Provenance: each value below was estimated by a machine-learned model emulating the named method, and none was calculated or measured. Some random noise has been added.

ML-HSE06 | the N-on-P substitution immediately neighbouring a single Se atom replacing P in GaP | pairing energy (isolated neutral defects minus neutral pair, positive if bound) | about 0.57 eV
Density functional theory with ML-r2SCAN puts the relaxed work of adhesion for Sb(0001)/Co2Si-type Ni2Si(100) with 1.0e15 atoms/cm² of Ti between film and substrate (remark: not checked against measurements) at 2.1 J/m2.
The short answer is that the ML-r2SCAN relaxed work of separation (cost per unit area of detaching the film, with the impurity on the more favourable face) for TiAl(101) on TiSi-ended Ti5Si3(0001) (Mn5Si3 structure) with 6.3 B atoms per square nanometre between them (remark: not checked against measurements) is 3.9 J/m2.
Within the ML-r2SCAN approximation, the work of separation for Ta(110) bonded to HfO2(101) (tetragonal zirconia structure) with 5.9e14 B atoms per square centimetre in between (remark: not checked against measurements) takes the value 1.86 J/m².
For a single Mg atom replacing Si and the C-on-Si substitution on neighbouring sites in SiGe, the ML-HSE06 neutral-pair binding energy (positive when the pair is more stable than its separate neutral parts) is 0.5 eV.
Our ML-r2SCAN estimate of the work of separation for Pd2Si(11-21) (Fe2P structure) coated with Sn(100), with 1.25 ML of Zr at the boundary (remark: not checked against measurements) is 2.8 J/m².
